## Nb-terminated 211 MAX-structured Nb2AlC(0001) covered by RuAl(110)
ML-r2SCAN+rVV10 results
remark: this method failed a lab check
interface separation energy: 5.19 J/m^2

## Ni(111) on TiSi2(111) (C49 structure)
ML-r2SCAN+rVV10 results
remark: this method failed a lab check
interface separation energy: 3.94 J/m^2

## In(101) on C-ended WC(0001) (tungsten carbide structure)
ML-r2SCAN+rVV10 results
remark: this method failed a lab check
interface separation energy: 2.89 J/m^2

## Ta-terminated TaN(0001) (ε-TaN type) covered by Pd(111)
ML-r2SCAN+rVV10 results
remark: this method failed a lab check
interface separation energy: 5.85 J/m^2